Q: What does ML-r²SCAN give for NbV34P7Ru21W2 (Pmmm)?
A: The unscreened plasma energy of the conduction electrons is 3.05 eV.

Q: What does ML-r²SCAN give for Ti3FeN2 (P63/mmc)?
A: The unscreened plasma energy of the conduction electrons is 3.12 eV.

Q: What does ML-r²SCAN give for the yttrium scandium germanide YScGe2 (P4/nmm)?
A: The unscreened plasma energy of the conduction electrons is 3.29 eV.

Task: estimate the ML-r²SCAN result for Cr4Nb3In4 intermetallic (C2/m).
Answer: unscreened plasma energy of the conduction electrons 2.28 eV

Task: estimate the ML-r²SCAN result for Ti4BGeN2 (P-6m2).
Answer: unscreened plasma energy of the conduction electrons 4.01 eV

Task: estimate the ML-r²SCAN result for MgPd2AgAl2 intermetallic (P-3m1).
Answer: unscreened plasma energy of the conduction electrons 7.66 eV

Q: What does ML-r2SCAN+rVV10 give for Pd20Te7 (R-3)?
A: The unscreened plasma energy of the conduction electrons is 2.50 eV.

Q: What does ML-r²SCAN give for Cu5Mg2 intermetallic (C2/c)?
A: The unscreened plasma energy of the conduction electrons is 7.18 eV.

Q: What does ML-r²SCAN give for Y2Ni2Zn15 intermetallic (R-3m)?
A: The unscreened plasma energy of the conduction electrons is 3.91 eV.

Task: estimate the ML-r²SCAN result for the ruthenium zinc silicide Ru3ZnSi2 (P-3m1).
Answer: unscreened plasma energy of the conduction electrons 6.36 eV

Q: What does ML-r²SCAN give for Zn12Cu3Ni3W12Au2 (Aea2)?
A: The unscreened plasma energy of the conduction electrons is 2.87 eV.

Task: estimate the ML-r²SCAN result for La4Pd7Au (P-1).
Answer: unscreened plasma energy of the conduction electrons 2.70 eV

Q: What does ML-r²SCAN give for Zr6IrZn5 intermetallic (Immm)?
A: The unscreened plasma energy of the conduction electrons is 2.35 eV.

Q: What does ML-r²SCAN give for SrAgZnSi2 (I-4m2)?
A: The unscreened plasma energy of the conduction electrons is 4.72 eV.

Task: estimate the ML-r²SCAN result for Nb6Co3Cu2Pd3Rh (R-3m).
Answer: unscreened plasma energy of the conduction electrons 2.66 eV

Q: What does ML-r²SCAN give for BiCaLa2Rh intermetallic (P4/mmm)?
A: The unscreened plasma energy of the conduction electrons is 3.48 eV.